formula, space group, method, ΔEf [eV/atom]
CoLu3O9Y2, P4/mmm, ML-r²SCAN+U, -3.36
Ag3C4W9Y6, P21/m, ML-r2SCAN meta-GGA, -0.25